Estimates, from a fitted model

ML-estimated Debye temperature θ_D [K]:
KSr₂Mn₃Sb₄As 210
CoRh₂FeB 360
Mo₀.₈₆Re₀.₁₄ 440
ZrRe₁.₉₈V₀.₀₂ 290
Gd2FeN4Ge2 390
CsBaP 140
Sm₃Ni₄Sn₁₃ 240
LuCd₂Bi₂ 150
Dy3B5As6O27 460
C₃CdKNO₅ 300
CaIn₂Rh₂ (I4/mmm) 230
NbRhGe 400
Mo₀.₉₄Hf₀.₀₆ 430
Tl(NiTe)2 160
AlCo₂Mo 430
LuZn₄Cd 290
EuCu2P2 300
CaMn2N2 480
TiZrTaN₃ 600
LaSi₂In₄Pt 250
LaCu₃Pt₄O₁₂ (Im3̄) 360
Re₇Mo₃ 360
MnAlCa₂ 290
LaAuO 230
Tb₂Cs₆Ta₃Cl₂₇ 140
CuIr₂Te₃.₈S₀.₂ 160
EuNi 180
dichromium carbide (Cr₂C) 660
K5Mn2Cl9 230
YbMgNi₄ 320
Co1.22Fe0.78CrAl 500
K₃MoO₃F₃ 280